ML-r²SCAN predicts that TiCe4Ba2N8 (I4/mmm, tetragonal) has a predicted least direct gap of 1.05 eV.